# Output of a DFT surrogate for real and hypothetical materials

Na₂ScNpO₆ (R3)
functional: ML-r²SCAN shifted to the HSE06 gap
onset of direct absorption at 10 per μm: 3.87 eV

In$_2$NaK$_3$Br$_6$ (C2/m)
functional: ML-r²SCAN shifted to the HSE06 gap+SOC
onset of direct absorption at 10 per μm: 3.95 eV

PdMn$_3$Li$_6$Ba$_2$O$_{12}$ (P1)
functional: ML-r²SCAN+U shifted to the HSE06 gap
onset of direct absorption at 10 per μm: 3.60 eV

Mo$_4$YK$_5$O$_{16}$ (I4$_1$/a)
functional: ML-r²SCAN shifted to the HSE06 gap
onset of direct absorption at 10 per μm: 5.69 eV

Sn$_{14}$Ag$_7$CoF$_{58}$ (C2/m)
functional: ML-r²SCAN shifted to the HSE06 gap
onset of direct absorption at 10 per μm: 3.41 eV

PbCdI₂Cl₂ (R3)
functional: ML-r²SCAN+rVV10 shifted to the HSE06 gap
onset of direct absorption at 10 per μm: 4.12 eV

BiZnF5 (C2/c)
functional: ML-r²SCAN shifted to the HSE06 gap+SOC
onset of direct absorption at 10 per μm: 5.41 eV

Al$_7$Fe$_9$O$_{24}$ (P1)
functional: ML-r²SCAN+U shifted to the HSE06 gap
onset of direct absorption at 10 per μm: 3.92 eV

LaMg2HgP3 (P63/mmc)
functional: ML-r²SCAN shifted to the HSE06 gap
onset of direct absorption at 10 per μm: 2.25 eV

SnIn$_2$Sr$_2$S$_7$ (P2$_1$/m)
functional: ML-r²SCAN+rVV10 shifted to the HSE06 gap
onset of direct absorption at 10 per μm: 3.08 eV

K₂RbCl₃ (Pmmn)
functional: ML-r²SCAN+rVV10 shifted to the HSE06 gap
onset of direct absorption at 10 per μm: 7.29 eV

ZnGa2S3Se (P1)
functional: ML-r²SCAN+rVV10 shifted to the HSE06 gap
onset of direct absorption at 10 per μm: 4.05 eV

NbLi$_6$KO$_6$ (R$\bar{3}$m)
functional: ML-r²SCAN shifted to the HSE06 gap
onset of direct absorption at 10 per μm: 5.88 eV

Cu$_3$TeO$_3$Cl$_3$ (P$\bar{1}$)
functional: ML-r²SCAN shifted to the HSE06 gap
onset of direct absorption at 10 per μm: 1.78 eV

CuBiO$_3$ (P2$_1$/m)
functional: ML-r²SCAN shifted to the HSE06 gap
onset of direct absorption at 10 per μm: 2.19 eV

BaCa4U3O14 (Cmce)
functional: ML-r²SCAN shifted to the HSE06 gap+SOC
onset of direct absorption at 10 per μm: 4.82 eV